amorphous SiO2/HfO2 stack with an oxide layer whose cations are 50% gadolinium and 50% magnesium at a combined areal density of 10.9×10¹⁴ cm⁻² | ML-r2SCAN (remark: a learned potential made the glass; this method failed a lab check; the HfO2 is largely crystalline) | threshold shift: -0.408 V
Nb2SeS2 (C2/c, No. 15) | ML-r2SCAN+rVV10 | estimated band gap: 0.00 eV
K0.5Ag0.5Ta0.75Nb0.25O3/LaScO3 (substrate: BiAl0.75Ga0.25O3(001)) | an ML model of a dielectric-dependent hybrid with spin–orbit coupling (remark: this method failed a lab check) | hole barrier from the first layer into the second: 0.32 eV
InPdSeBr5 (P-1) | ML-HSE06 | electronic permittivity: 5.22